Estimates for ideal, clean interfaces

[surrogate r2SCAN+rVV10] Fd-3m YPt2(100) on Fm-3m Pb(100): work of separation = 1.86 J m-2
[surrogate r2SCAN+rVV10] cubic SmRh(111)/hexagonal TaS₂(0001) interface: work of separation = 2.49 J m-2
[surrogate r2SCAN+rVV10] rhombohedral Pt₃Te₄(0001)/trigonal Ti₆O(101̄0) interface: work of separation = 2.67 J m-2
[surrogate r2SCAN+rVV10] cubic HfIr₃(100)/rhombohedral SrZrN₂(101̄4) interface (remark: this method failed a lab check: work of separation): work of separation = 2.08 J m-2
[surrogate r2SCAN+rVV10] cubic TiRu(110)/tetragonal Nb₄O₅(101) interface: work of separation = 3.01 J m-2
[surrogate r2SCAN+rVV10] F-43m CuI(110) on P42/nmc HgI2(001): work of separation = 0.15 J m-2
[surrogate r2SCAN+rVV10] P-3m1 SnS2(0001) on R-3m AgScO2(01-12): work of separation = 0.46 J m-2
[surrogate r2SCAN+rVV10] tetragonal Sr₄P₂O(001)/orthorhombic ZnSiN₂(100) interface: work of separation = 1.96 J m-2
[surrogate r2SCAN+rVV10] tetragonal NbIr(110)/cubic HfIr₃(100) interface: work of separation = 7.83 J m-2
[surrogate r2SCAN+rVV10] Cmce LaOS(201) on P4/nmm AcOBr(001): work of separation = 0.34 J m-2
[surrogate r2SCAN+rVV10] P213 PdGa(100) on Fm-3m SrF2(111) (remark: this method failed a lab check: work of separation): work of separation = 0.44 J m-2
[surrogate r2SCAN+rVV10] hexagonal BeO(101̄0)/rhombohedral RbPrSe₂(101̄4) interface: work of separation = 0.78 J m-2